Machine-learning estimates, not calculations

compound  space group  case  method  remark  result
ZnSe  F-43m  Sn on Zn moving with a neighbouring V_Zn [0], zinc-blende  ML-estimated r2SCAN  -  migration barrier 1.58 eV
SiC  P63mc  S(i), q = -2, 4H  estimated r2SCAN  -  long-range migration barrier 1.55 eV
monoclinic ZrO2  -  Ti on Zr's site next to interstitial N  estimated HSE06  -  reaction energy gain for Ti_Zr(+2) + N_i(+3) → Ti_Zr–N_i(+5) 0.98 eV
theta-Al2O3  -  Mo_Al substitution beside F on the O site  surrogate HSE06  -  binding energy for E_F pinned at mid-gap -0.19 eV
ZrSiO4  I41/amd  missing Si atom beside Hf in place of one Si atom  estimated HSE06  -  reaction energy gain for Hf_Si(0) + v_Si(-1) → Hf_Si–v_Si(-1) 0.69 eV
c-BN  -  complex of Ta at a B site and a B_i interstitial  ML-estimated HSE06  shallow levels aren't counted  distance of the 0/-1 level below the conduction band 1.38 eV
bixbyite In2O3  Ia-3  complex of a C_O substitution and Cl at an O site  surrogate HSE06  -  binding energy (positive if they attract) (Fermi level at mid-gap) -1.16 eV
HfZrO4  Pc  Y_Zr-K_i complex, an ordered alloy  ML-predicted HSE06  shallow levels aren't counted  transition level above valence band (0/-2) 5.41 eV
InGaZnO4  P2/m  nearest-neighbor pair of an Y atom occupying a Ga site and substitutional B on the Ga sublattice, an ordered alloy  surrogate HSE06  -  charge-neutral pair binding energy 0.37 eV
SnO2  P42/mnm  Cd in interstitial configuration with charge +2, rutile  surrogate r2SCAN  -  migration enthalpy 0.17 eV
HfO2  -  B interstitial in the -1 charge state, monoclinic  ML-predicted r2SCAN  -  migration energy 1.88 eV
2H-MoS2  P63/mmc  interstitial Na immediately neighbouring the Mo monovacancy  ML-predicted HSE06  -  E_B (neutral) 2.04 eV
La2O3  P-3m1  Ta interstitial carrying total charge +3, hexagonal  ML-r2SCAN  -  kinetic barrier to long-range diffusion 1.81 eV
ZnS  F-43m  Co migration by the interstitial mechanism, zinc-blende, charge +1  surrogate r2SCAN  -  energy barrier for diffusion (excluding formation) 0.62 eV
BeO  -  vacancy-mediated F_O (V_O partner) in charge state +3, wurtzite  ML-estimated HSE06  -  migration enthalpy 1.95 eV
alpha-quartz SiO2  P3221  nearest-neighbor pair of an extra, interstitial K atom and As at an O site  ML-HSE06  -  binding energy of the neutral pair 5.05 eV
beta-Si3N4  P63/m  B-on-Si substitution immediately neighbouring As on the N sublattice  surrogate HSE06  -  binding energy with pair and constituents neutral 2.28 eV
Si  Fd-3m  Y migration by the vacancy mechanism, diamond-cubic, on Si's site, paired with a vacancy of Si, charge -1  surrogate HSE06  -  migration barrier 2.25 eV
AlAs  F-43m  Sb(i) in charge state +1, zinc-blende  ML-r2SCAN  -  energy barrier for diffusion (excluding formation) 0.88 eV
diamond-cubic Ge  Fd-3m  C occupying one Ge site and Ag on the Ge sublattice side by side  ML-predicted HSE06  shallow levels aren't counted  distance of the -1/-2 level below the conduction band 0.2 eV
CdTe  F-43m  La_int^+3, zinc-blende  estimated r2SCAN  -  long-range migration barrier 1.1 eV
diamond (C)  -  interstitial C next to interstitial Li  ML-estimated HSE06  -  defect-pair binding energy for C_i(0) + Li_i(+1) → C_i–Li_i(+1) 2.14 eV
alpha-GaN  -  Ga_i-N_i pair  ML-HSE06  -  pair binding energy at total charge +3 1.03 eV
CaF2  Fm-3m  nearest-neighbor pair of an extra, interstitial Mn atom and an As_F substitution  ML-HSE06  shallow levels aren't counted  thermodynamic -1/-2 level above the valence band 7.81 eV